Estimates for ideal, clean interfaces

ML-estimated r²SCAN+rVV10 predicts that Pnnm CrB4(100) on Amm2 BaTiO3(010) (remark: this method failed a lab check: work of separation) has a work of separation of 2.4 J/m².
ML-estimated r²SCAN+rVV10 gives Mo₂B(211)/TiGa₃(112) a work of separation of 3.76 J/m².
ML-estimated r²SCAN+rVV10 gives tetragonal GeO₂(100)/GaO₂H(100) a work of separation of 2.02 J/m².
ML-estimated r²SCAN+rVV10 gives PrPt₂(110)/KHgF₃(110) (remark: this method failed a lab check: work of separation) a work of separation of 3.23 J/m².